Estimates for ideal, clean interfaces

[ML-r2SCAN+rVV10] Os (0001) on top of Mo-terminated MoB2 (0001) (rhombohedral MoB2 structure) (remark: this method has passed no lab check, and failed one on pairs that react): interfacial work of separation = 5.66 J/m2
[ML-r2SCAN+rVV10] cubic CdF2 (111)/rhombohedral NaInSe2 (01-12): interfacial work of separation = 0.45 J/m2
[ML-r2SCAN+rVV10] P63/mmc CrSb(10-10) on P-3m1 Ba3MgNb2O9(11-20) (remark: this method failed a lab check: work of separation): interfacial work of separation = 1 J/m2
[ML-r2SCAN+rVV10] P-4m2 AlGaAs2(112) [zincblende (110)] on Pnma YScO3(001): interfacial work of separation = 1.77 J/m2
[ML-r2SCAN+rVV10] trigonal BaMg2Sb2 (0001)/monoclinic Te2O5 (100): interfacial work of separation = 2.46 J/m2
[ML-r2SCAN+rVV10] cubic Ir (111)/orthorhombic RuGa2 (111) (remark: this method failed a lab check: work of separation): interfacial work of separation = 3.67 J/m2
[ML-r2SCAN+rVV10] Fm-3m VN(100) on Pm-3m TlBr(100) (remark: this method failed a lab check: work of separation): interfacial work of separation = 0.36 J/m2
[ML-r2SCAN+rVV10] F-43m GaP(110) on I41/a CaWO4(001): interfacial work of separation = 0.61 J/m2